Compound	Method	Remark	Ideal work of separation [J/m²]
IrF₃(0001) on MgAu(110), lattice match 3	ML-r2SCAN+rVV10	this method failed a lab check	3.3
Na₂Se(110) on Bi₂O₂Se(112), lattice match 3	ML-r2SCAN+rVV10	this method failed a lab check	0.7
P63/mmc Dy(0001) on I41/amd InPS4(100)	ML-r2SCAN+rVV10	this method failed a lab check	3.1
R-3m Pt3Te4(0001) on Fd-3m Ti2C(110)	ML-r2SCAN+rVV10	this method failed a lab check	2.6
Bi₂Te₃(0001) on rhombohedral CuAlO₂(011̄2)	ML-r2SCAN+rVV10	this method failed a lab check	0.4
IrSi(101) on Mg₃Sb₂(101̄1)	ML-r2SCAN+rVV10	this method failed a lab check	1.5
K₂Pt(110) on Si(110), lattice match 3	ML-r2SCAN+rVV10	this method failed a lab check	1.7
Fm-3m SnF3(110) on C2/m Al2O3(100)	ML-r2SCAN+rVV10	this method failed a lab check	0.4
Ti₂AlN(0001) on In(101), lattice match 2	ML-r2SCAN+rVV10	this method failed a lab check	3.1
ZrTe₃(101̄) on Sc₂S₃(001)	ML-r2SCAN+rVV10	this method failed a lab check	0.4
I41/amd HfSiO4(101) on R-3m SnSb2Te4(0001)	ML-r2SCAN+rVV10	this method failed a lab check	0.4
Sr₂NBr(101̄4) on SnO₂(100)	ML-r2SCAN+rVV10	this method failed a lab check	1.0
I41/amd Sn(101) on Pm-3m YPd3(100), fit 4	ML-r2SCAN+rVV10	this method failed a lab check	2.9
Mg(0001) on MgI₂(0001)	ML-r2SCAN+rVV10	this method failed a lab check	0.2
Si(100) on NdTe(100)	ML-r2SCAN+rVV10	this method failed a lab check	1.6
CrB₄(100) on AlO₂H(100)	ML-r2SCAN+rVV10	this method failed a lab check	1.3
Ca₄P₂O(001) on Sr₂TiO₄(001), lattice match 2	ML-r2SCAN+rVV10	this method failed a lab check	0.9
Ca(110) on LaTaO₄(001)	ML-r2SCAN+rVV10	this method failed a lab check	1.6
LaGa₂(0001) on GaAs(111)B	ML-r2SCAN+rVV10	this method failed a lab check	2.6
Ge₂As₂Te₅(0001) on PrN(100)	ML-r2SCAN+rVV10	this method failed a lab check	0.6
Lu₂Ti₂O₇(100) on NdMg₂(111)	ML-r2SCAN+rVV10	this method failed a lab check	2.3
ThRh₃(100) on FeGa₃(111)	ML-r2SCAN+rVV10	this method failed a lab check	4.4
ScSe(100) on LiC(101)	ML-r2SCAN+rVV10	this method failed a lab check	0.5
Nb(110) on Al(100), lattice match 4	ML-r2SCAN+rVV10	this method failed a lab check	3.7
P42/mnm ZnF2(100) on Pnnm CaBr2(100)	ML-r2SCAN+rVV10	this method failed a lab check	0.9
V(110) on ZrAl₃(001)	ML-r2SCAN+rVV10	this method failed a lab check	4.2
LuVO₄(100) on InGa₃N₄(010) [wurtzite (11-20)]	ML-r2SCAN+rVV10	this method failed a lab check	1.3
I4/mmm Ba2ZnN2(110) on P42/nmc ZrO2(101)	ML-r2SCAN+rVV10	this method failed a lab check	1.1
MnBi(101̄0) on GeAsSe(001)	ML-r2SCAN+rVV10	this method failed a lab check	0.3
Fd-3m ZnAl2O4(110) on C2/m Ga2O3(100)	ML-r2SCAN+rVV10	this method failed a lab check	1.0
P-3m1 MgAl2C2(0001) on Imma BaAg2(011)	ML-r2SCAN+rVV10	this method failed a lab check	0.9
Fm-3m Rh2P(100) on P-3m1 Sm2O2S(01-11)	ML-r2SCAN+rVV10	this method failed a lab check	1.8